Surrogate-model predictions

Calculations on rhombohedral barium hexafluorostannate (10-10) grown on hexagonal cadmium selenide (11-20) with ML-estimated r2SCAN+rVV10 yield a work of separation (WoS) of 0.36 J/m².

With ML-estimated r2SCAN+rVV10, we obtain for fcc gold(111) grown on orthorhombic copper germanium telluride (101) a work of separation (WoS) of 1.32 J/m².

With ML-estimated r2SCAN+rVV10, we obtain for cubic aluminum arsenide (110) grown on rhombohedral RbNdSe2(10-11) a work of separation (WoS) of 0.37 J/m².

Calculations on Fd-3m LiGa(100) on P-3m1 TiSe2(0001) with ML-estimated r2SCAN+rVV10 yield a work of separation (WoS) of 0.82 J/m².

Calculations on Aea2 Si2CN4(100) on P2/c ZnWO4(010) with ML-estimated r2SCAN+rVV10 yield a work of separation (WoS) of 1.49 J/m².

Calculations on tetragonal Zr3GeO8(001) grown on silica(110) (I-42d) with ML-estimated r2SCAN+rVV10 yield a work of separation (WoS) of 2.8 J/m².

With ML-estimated r2SCAN+rVV10, we obtain for cubic dysprosium dihydride (111) grown on bcc tungsten(100) a work of separation (WoS) of 3.02 J/m².

Calculations on fcc platinum(100) grown on trigonal barium antimonate (10-12) with ML-estimated r2SCAN+rVV10 (remark: this method failed a lab check: work of separation) yield a work of separation (WoS) of 1.55 J/m².